Estimated by a model fitted to DFT

| compound | functional | remark | work of separation W_sep [J m⁻²] |
|---|---|---|---|
| Ce(001) bonded to layered boron nitride-type BN(0001) | ML-predicted r2SCAN+rVV10 | this method failed its lab check | 0.29 |
| Ca(100) [Fm-3m]/Rb₃AuO(110) [Pm-3m] | ML-predicted r2SCAN+rVV10 | this method failed a lab check: work of separation | 1.42 |
| SrO(100) [Fm-3m]/CaWO₄(001) [I4₁/a] | ML-predicted r2SCAN+rVV10 | - | 0.71 |
| Fddd RuAl2(001) on Pm-3m SrTiO3(110) | ML-predicted r2SCAN+rVV10 | - | 1.34 |
| RbHoO₂(10-14) [R-3m]/LiAlSi(110) [F-43m] | ML-predicted r2SCAN+rVV10 | - | 0.71 |
| Pnma CoB(110) on Pnma CaZrO3(010) | ML-predicted r2SCAN+rVV10 | this method failed a lab check: work of separation | 2.18 |
| V(111) [Im-3m]/NbN(100) [Fm-3m] | ML-predicted r2SCAN+rVV10 | - | 4.26 |
| ZnSnSb₂(110) [I-42d]/CsCuO(110) [Cmcm] | ML-predicted r2SCAN+rVV10 | - | 0.38 |
| BaSiO₃(001) [P2₁2₁2₁]/TlInTe₂(211) [I4/mcm] | ML-predicted r2SCAN+rVV10 | - | 0.41 |
| Sr₄As₂O(101) [I4/mmm]/CdTe(100) [F-43m] | ML-predicted r2SCAN+rVV10 | - | 0.86 |
| P63/mmc Lu(0001) on P-3m1 Co2AlSi2(0001) | ML-predicted r2SCAN+rVV10 | - | 3.73 |
| Pt₂Si(112) [I4/mmm]/InGaP₂(001) [P-4m2] [zincblende (100)] | ML-predicted r2SCAN+rVV10 | this method failed a lab check: work of separation | 1.71 |
| Pt₂B(0001) [P6₃/mmc]/RbO(011) [Immm] | ML-predicted r2SCAN+rVV10 | this method failed a lab check: work of separation | 0.81 |
| TaB(010) [Cmcm]/LaSe(100) [Fm-3m] | ML-predicted r2SCAN+rVV10 | - | 2.12 |
| ZrSi(010) [Cmcm]/Ti₃B₄(001) [Immm] | ML-predicted r2SCAN+rVV10 | - | 2.96 |
| NiCl₂(0001) [R-3m]/CaF₂(111) [Fm-3m] | ML-predicted r2SCAN+rVV10 | - | 0.23 |
| HfO₂(100) [P4₂/nmc]/RbI(100) [Fm-3m] | ML-predicted r2SCAN+rVV10 | - | 0.67 |
| Zr(0001) [P6₃/mmc]/CaSnO₃(100) [Pnma] | ML-predicted r2SCAN+rVV10 | this method failed a lab check: work of separation | 4.24 |
| YGa₂(11-20) [P6/mmm]/PdTe₂(0001) [P-3m1] | ML-predicted r2SCAN+rVV10 | - | 1.57 |
| W₂C(101) [Pbcn]/TaB₂(10-12) [P6/mmm] | ML-predicted r2SCAN+rVV10 | - | 4.77 |
| Ti(0001) bonded to VN(110) | ML-predicted r2SCAN+rVV10 | this method has passed no lab check, and failed one on pairs that react | 5.15 |
| Pm-3m Pd3Sn(100) on P-3m1 CaZn2As2(10-11) | ML-predicted r2SCAN+rVV10 | this method failed a lab check: work of separation | 1.93 |
| BaSe₃(101) [P-42₁m]/Ba₂Bi₂O₅(10-1) [P2₁/c] | ML-predicted r2SCAN+rVV10 | - | 0.66 |
| Pb(111) bonded to Sr-ended SrZrO₃(101) | ML-predicted r2SCAN+rVV10 | this method failed a lab check: a work of adhesion's change between two substrates | 0.58 |